cubic PdSb2(100)/rhombohedral RbDyO2(0001) Schottky contact by ML-r²SCAN+rVV10 with HSE06 band edges (remark: this method failed a lab check; 4f levels left out) → n-type barrier height 4.3 eV
P63/mcm Mn5Ge3(10-10) on F-43m SiC(110) by ML-r²SCAN+rVV10 with HSE06 band edges (remark: this method failed a lab check) → n-type barrier height 0.6 eV
cubic Ta(100)/tetragonal Cu2CdSnS4(001) Schottky contact by ML-r²SCAN+rVV10 with HSE06 band edges (remark: this method failed a lab check) → n-type barrier height 0.5 eV
cubic CoSi2(111)/orthorhombic NiFe2O4(100) [spinel (110)] Schottky contact by ML-r²SCAN+rVV10 with HSE06 band edges (remark: this method failed a lab check) → n-type barrier height 1.0 eV
orthorhombic NiSi(111)/tetragonal ThSiO4(110) Schottky contact, fit 2 by ML-r²SCAN+rVV10 with HSE06 band edges (remark: this method failed a lab check) → n-type barrier height 2.3 eV
tetragonal VNi3(001)/orthorhombic SrSnO3(001) Schottky contact by ML-r²SCAN+rVV10 with HSE06 band edges (remark: this method failed a lab check) → n-type barrier height -0.1 eV
Fd-3m YNi2(111) on R-3c Ga2O3(0001) by ML-r²SCAN+rVV10 with HSE06 band edges (remark: this method failed a lab check) → n-type barrier height 0.3 eV
cubic YP(100)/orthorhombic LaScO3(001) Schottky contact by ML-r²SCAN+rVV10 with HSE06 band edges (remark: this method failed a lab check) → n-type barrier height 2.5 eV
Pmmn Cu3Ge(100) on P-3m1 MgBr2(0001) by ML-r²SCAN+rVV10 with HSE06 band edges (remark: this method failed a lab check) → n-type barrier height 2.1 eV
tetragonal Mo5Si3(100)/monoclinic SrSiO3(11-1) Schottky contact by ML-r²SCAN+rVV10 with HSE06 band edges (remark: this method failed a lab check) → n-type barrier height 1.7 eV
Pm-3m LuPd(100) on Fm-3m RbCl(110) by ML-r²SCAN+rVV10 with HSE06 band edges (remark: this method failed a lab check) → n-type barrier height 1.0 eV
Im-3m Ta(110) on Fm-3m Li2Te(111) by ML-r²SCAN+rVV10 with HSE06 band edges (remark: this method failed a lab check) → n-type barrier height 0.6 eV
cubic CoAl(110)/orthorhombic MoO3(100) Schottky contact by ML-r²SCAN+rVV10 with HSE06 band edges (remark: this method failed a lab check) → n-type barrier height 0.2 eV
tetragonal Sn(110)/tetragonal AgInSe2(110) Schottky contact by ML-r²SCAN+rVV10 with HSE06 band edges (remark: this method failed a lab check) → n-type barrier height -0.1 eV
Im-3m V(100) on Pnma GeS(100) by ML-r²SCAN+rVV10 with HSE06 band edges (remark: this method failed a lab check) → n-type barrier height 0.6 eV
cubic Cu(111)/tetragonal YVO4(110) Schottky contact by ML-r²SCAN+rVV10 with HSE06 band edges (remark: this method failed a lab check) → n-type barrier height 0.4 eV